glassy Al0.33Ga0.29Sc0.26Ti0.12O1.04N0.347 was studied in an ML model of a learned potential, where its mass per unit volume equals 3.8 g/cm³.
amorphous Al42Si30Y28 oxide was studied in an ML model of a learned potential, where its mass per unit volume equals 3.4 g/cm³.
Within an ML model of a learned potential, glassy Si0.64Sc0.32Ti0.04O1.293N0.365 is found to have a mass per unit volume of 2.9 g/cm³.
Within an ML model of a learned potential, glassy Ge18Si10Te48Se24 (at.%) is found to have a mass per unit volume of 4.6 g/cm³.